Machine-learning estimates, not calculations

Task: estimate the ML-r²SCAN+rVV10 result for scheelite-type HfGeO₄(112) with a Li(110) overlayer (remark: this method failed a lab check: a work of adhesion's change between two substrates).
Answer: W_sep 2.69 J m-2

Q: What does ML-r²SCAN+rVV10 give for a film of hexagonal Mg(0001) on cubic VRh₃(100)?
A: The W_sep is 3.51 J m-2.

Q: What does ML-r²SCAN+rVV10 give for Fm-3m LaMg3(111) on Fd-3m HfW2(111)?
A: The W_sep is 3.95 J m-2.

Task: estimate the ML-r²SCAN+rVV10 result for a film of hexagonal Hf₅Ge₃(101̄0) on tetragonal ZnSiAs₂(110) (remark: this method failed a lab check: work of separation).
Answer: W_sep 2.56 J m-2

Q: What does ML-r²SCAN+rVV10 give for a film of cubic Ca(110) on cubic Ca₃SnO(110) (remark: this method failed a lab check: work of separation)?
A: The W_sep is 1.08 J m-2.

Task: estimate the ML-r²SCAN+rVV10 result for Pm-3m KMgH3(110) on Pca21 CoAsS(120).
Answer: W_sep 1.09 J m-2

Task: estimate the ML-r²SCAN+rVV10 result for a film of cubic Ir(110) on hexagonal SrPd₅(0001).
Answer: W_sep 4.36 J m-2

Task: estimate the ML-r²SCAN+rVV10 result for a film of hexagonal LaGa₂(101̄1) on orthorhombic ZrSi₂(021).
Answer: W_sep 2.01 J m-2

Q: What does ML-r²SCAN+rVV10 give for Pm-3m CoAl(100) on P63cm GdInO3(10-10) (remark: this method failed a lab check: work of separation)?
A: The W_sep is 2.74 J m-2.

Q: What does ML-r²SCAN+rVV10 give for a film of hexagonal RhTe(101̄0) on cubic Ta₃Al₂C(110)?
A: The W_sep is 2.79 J m-2.

Task: estimate the ML-r²SCAN+rVV10 result for a film of cubic Au(110) on orthorhombic NiB(111).
Answer: W_sep 2.52 J m-2

Task: estimate the ML-r²SCAN+rVV10 result for a film of cubic Li(111) on hexagonal MoP(101̄1).
Answer: W_sep 2.51 J m-2

Task: estimate the ML-r²SCAN+rVV10 result for a film of orthorhombic TiGe₂(010) on cubic Pd₃Sn(111).
Answer: W_sep 2.64 J m-2

Q: What does ML-r²SCAN+rVV10 give for a film of orthorhombic NiSb₂(101) on orthorhombic Rh₂S₃(100) (remark: this method failed a lab check: work of separation)?
A: The W_sep is 1.69 J m-2.

Task: estimate the ML-r²SCAN+rVV10 result for a film of cubic Li(111) on cubic SrMg(111).
Answer: W_sep 1.1 J m-2

Task: estimate the ML-r²SCAN+rVV10 result for a film of orthorhombic Ni₂Si(001) on hexagonal Lu(101̄1).
Answer: W_sep 4.08 J m-2

Task: estimate the ML-r²SCAN+rVV10 result for TiSi₂(010) (C54 type) with a Nb(110) overlayer (remark: this method has passed no lab check, and failed one on pairs that react).
Answer: W_sep 3.93 J m-2

Q: What does ML-r²SCAN+rVV10 give for a film of orthorhombic ZrSi₂(021) on orthorhombic PbBr₂(001) (remark: this method failed a lab check: work of separation)?
A: The W_sep is 0.47 J m-2.

Task: estimate the ML-r²SCAN+rVV10 result for Fm-3m HfB12(100) on R-3m NaTlO2(10-14) (remark: this method failed a lab check: work of separation).
Answer: W_sep 1.47 J m-2

Task: estimate the ML-r²SCAN+rVV10 result for a film of tetragonal Ti₂N(110) on rhombohedral RbYS₂(0001) (remark: this method failed a lab check: work of separation).
Answer: W_sep 0.8 J m-2

Task: estimate the ML-r²SCAN+rVV10 result for a film of monoclinic Ir₄Si₅(001) on tetragonal TaAs(101).
Answer: W_sep 3.46 J m-2

Task: estimate the ML-r²SCAN+rVV10 result for a film of orthorhombic BaAg₂(112) on orthorhombic IrSi(101).
Answer: W_sep 2.1 J m-2

Q: What does ML-r²SCAN+rVV10 give for a film of cubic NaF(100) on cubic SiC₂N₄(110)?
A: The W_sep is 0.14 J m-2.

Task: estimate the ML-r²SCAN+rVV10 result for a film of orthorhombic SrRuO₃(010) on hexagonal ZrB₂(112̄0).
Answer: W_sep 3.48 J m-2